Machine-learning estimates, not calculations

When Pt (111) deposited on Mo$_5$Si$_3$ (101) is calculated with surrogate r²SCAN+rVV10 (remark: this method has passed no lab check, and failed one on pairs that react), the ideal work of separation is 4.7 J/m².
When Cmcm Fe3Al2Si4(010) on Pm-3m LaPb3(100) is calculated with surrogate r²SCAN+rVV10, the ideal work of separation is 2 J/m².
We ran surrogate r²SCAN+rVV10 on Ge (110) deposited on ZnSiAs$_2$ (101) and found that its ideal work of separation is 1.4 J/m².
When TaB (111) deposited on CsN$_3$ (110) is calculated with surrogate r²SCAN+rVV10 (remark: this method failed a lab check: work of separation), the ideal work of separation is 0.4 J/m².
We ran surrogate r²SCAN+rVV10 on Be (0001) deposited on FePt (001) and found that its ideal work of separation is 4.6 J/m².
When DyH$_2$ (111) deposited on NbIr$_3$ (111) is calculated with surrogate r²SCAN+rVV10, the ideal work of separation is 3.1 J/m².
We ran surrogate r²SCAN+rVV10 on AlB2-type YSi$_2$ (10$\bar{1}$1) deposited on TiSi$_2$ (111) (Fddd) and found that its ideal work of separation is 1.7 J/m².
We ran surrogate r²SCAN+rVV10 on PbCl$_2$ (100) deposited on PbSe (110) and found that its ideal work of separation is 0.3 J/m².
When P4/mmm CoPt(100) on P63/mmc Re(10-11) is calculated with surrogate r²SCAN+rVV10, the ideal work of separation is 5.2 J/m².
We ran surrogate r²SCAN+rVV10 on Pm-3m TaIr3(111) on Fd-3m SrPd2(111) and found that its ideal work of separation is 3 J/m².
We ran surrogate r²SCAN+rVV10 on Pt (100) deposited on Cu$_2$MgSiS$_4$ (010) (remark: this method failed a lab check: work of separation) and found that its ideal work of separation is 1.6 J/m².
When BeO (11$\bar{2}$0) deposited on AlTaO$_4$ (010) is calculated with surrogate r²SCAN+rVV10, the ideal work of separation is 2.2 J/m².
When Zr (0001) deposited on Co-ended CoSi (111) is calculated with surrogate r²SCAN+rVV10 (remark: this method has passed no lab check, and failed one on pairs that react), the ideal work of separation is 4.2 J/m².
We ran surrogate r²SCAN+rVV10 on CoPt (001) deposited on NbSb$_2$ (001) and found that its ideal work of separation is 4.3 J/m².
When NaLuS$_2$ (10$\bar{1}$4) deposited on Cu$_2$GeSe$_3$ (010) is calculated with surrogate r²SCAN+rVV10, the ideal work of separation is 0.6 J/m².
We ran surrogate r²SCAN+rVV10 on Cmcm Hf3AlN(021) on Pm-3m TiRu(100) and found that its ideal work of separation is 5.4 J/m².